Rough figures, taken from calculations and perturbed at random

| compound | symmetry | system | method | result |
|---|---|---|---|---|
| HZO | Pc | Si_Hf–W_Hf pair, alloy with ordered site occupancy | approximate DFT-HSE06 | transition level above valence band (+3/+2) 0.76 eV |
| alpha-quartz silica | - | F_O–F_O pair | approximate DFT-HSE06 | binding energy (positive if they attract) (F_O(-1) + F_O(-1) → F_O–F_O(-2)) -0.81 eV |
| hafnium oxide | Pca2₁ | La_Hf–Sr_Hf pair | approximate DFT-HSE06 | binding energy (positive if they attract) (La_Hf(-1) + Sr_Hf(-2) → La_Hf–Sr_Hf(-3)) -0.39 eV |
| hexagonal lanthanum oxide | P-3m1 | Hf_La–N_O pair | approximate DFT-HSE06 | binding energy (positive if they attract) (Fermi level at mid-gap) 0.42 eV |